# ML estimates for materials that may not exist (not simulated directly)

With ML-DFT (r2SCAN), we obtain for rhombohedral PdPt2 in No. 166 an absorption of a small sphere in water (400 to 700 nm) of 11.7 μm²/μm³. With ML-r²SCAN with HSE06 band edges, we obtain for F_O in monoclinic Ni2O5 in No. 8 (at the allowed chemical potentials that minimize its formation energy) (remark: further charges may be stable) a formation energy with Fermi level at valence band top (charge +1) of 0.17 eV. With ML-DFT (r2SCAN), we obtain for a (112)-oriented surface of orthorhombic LaV3Rh2Au15 in No. 47 a tensile surface stress averaged over directions of 1.92 N/m. With ML-DFT (r2SCAN), we obtain for orthorhombic MgSr(HfO3)2 in No. 35 a zero point energy of 61.5 meV/atom. With ML-DFT (r2SCAN), we obtain for trigonal Ag3Au2Tl4 in No. 156 an interband ε2 (0.75 eV) of 73. Calculations on cubic Y3CTe in No. 221 with ML-r²SCAN+rVV10 yield a reflectance (650 nm) of 37.3 %. Calculations on VH2(110) [Fm-3m] on a CdS(110) [F-43m] substrate with ML-r²SCAN+rVV10 yield an interface dipole of -0.98 eV. Calculations on triclinic C14H24F4N4Sn in No. 2 with ML-r²SCAN+rVV10 shifted to the HSE06 gap yield an efficiency of an ideal solar cell 0.5 μm thick by direct absorption of 0.0 %. Calculations on SnBrCl in P-1 with ML-r²SCAN+rVV10 shifted to the HSE06 gap yield a refractive index at 589 nm (along c) of 2.37. Calculations on orthorhombic Gd7MoS5 in No. 63 with ML-DFT (r2SCAN) yield a formation energy with spin-orbit coupling of -1.71 eV/atom. Calculations on orthorhombic Y4NTe3 in No. 65 with ML-r²SCAN+rVV10 yield an elastic constant (C12) of 39 GPa. Calculations on monoclinic Zr3Co2 in No. 12 with ML-DFT (r2SCAN) yield an elastic constant (C66) of 43.7 GPa. Calculations on a (111)-oriented surface of cubic Cu2Si2Ni3Au in No. 201 with ML-DFT (r2SCAN) yield a tensile surface stress averaged over directions of 2.72 N/m. With ML-r²SCAN+U shifted to the HSE06 gap, we obtain for MnFe2MoO8 in Cmmm a refractive index at long wavelengths of 2.64. With ML-r²SCAN shifted to the HSE06 gap, we obtain for cubic RbHgF3 in No. 221 a refractive index at long wavelengths of 1.61. Calculations on monoclinic FrRbSnO3 in No. 15 with ML-DFT (r2SCAN) yield a Young's modulus of 42.7 GPa.